Rough figures, taken from calculations and perturbed at random

| crystal | case | functional | remark | result |
|---|---|---|---|---|
| baddeleyite-type hafnium oxide | indium–tantalum complex (In<sub>Hf</sub>–Ta<sub>Hf</sub>) | approximate hybrid DFT (HSE06) | - | E<sub>b</sub> ((In<sub>Hf</sub>–Ta<sub>Hf</sub>)[1+] from In<sub>Hf</sub>[0] + Ta<sub>Hf</sub>[1+], isolated defects minus complex) -0.41 eV |
| theta-alumina | hafnium–hafnium complex (Hf<sub>Al</sub>–Hf<sub>Al</sub>) | approximate hybrid DFT (HSE06) | the host may rearrange around Hf_Al–Hf_Al(-2) | E<sub>b</sub> (n-type limit, E<sub>F</sub> = E<sub>c</sub>, isolated defects minus complex) 0.67 eV |